formula & case & method & remark & result \\
\hline
In0.1875Ga0.8125As0.1875Sb0.8125/Ga0.375In0.625As heterojunction, pseudomorphic on InAs0.875P0.125(001) & - & ML-HSE06 with spin–orbit coupling & this method failed a lab check & CBO (In0.625Ga0.375As − In0.1875Ga0.8125As0.1875Sb0.8125) -0.6 eV \\
trirutile MgTa2O6(211) slab & from the bulk band edges & ML-HSE06 & - & E_vac − E_VBM 8.4 eV \\